1. crystalline Ta3Ru on amorphous SiO2: ML-r2SCAN (remark: a learned potential made the glass) unrelaxed work of separation 2.33 J/m²
2. amorphous B63N29C8 at 2.341 g/cm³: ML-r2SCAN (remark: a learned potential made the glass) static dielectric constant 9.8
3. SrIr2Si2 (100) [Fddd, no. 70]: ML-BEEF-vdW, on RPBE's structures adsorption energy of CO by BEEF-vdW -1.82 eV
4. Ca2InGaSe5 [Cmc21]: ML-r2SCAN shear modulus 21.3 GPa
5. Ca3GaFe5SbO13 [I4/m, no. 87]: ML-r2SCAN (remark: without LO-TO splitting) highest zone-center phonon 680 cm-1
6. Ti2V4O9 (11-23) [P-3c1, no. 165]: ML-r2SCAN+rVV10 ionization potential 3.93 eV
7. roterbärite (BiCuPdSe3), copper vacancy, under the most favorable growth conditions for the defect: ML-r2SCAN with HSE06 band edges (remark: further charges may be stable) formation energy with Fermi level in mid gap 0.46 eV
8. Rb2B4O7 [P-1, no. 2]: ML-HSE06 predicted band gap 6.52 eV
9. In0.5Ga0.5As0.9375Sb0.0625/In0.8125Ga0.1875As0.5P0.5 heterostructure, coherently strained to (001)-oriented GaSb: ML-HSE06 with spin–orbit coupling (remark: this method failed a lab check) electron barrier from the first layer into the second 0.18 eV
10. MgGa2O4 [Imm2], (013) surface: ML-r2SCAN+U ionization potential 6.65 eV
11. Sr4Ca8HgPt7 [P4/mbm, no. 127]: ML-r2SCAN predicted band gap 0.00 eV
12. Sc2RhPtSi4 [Amm2, no. 38]: ML-r2SCAN plasma frequency 4.41 eV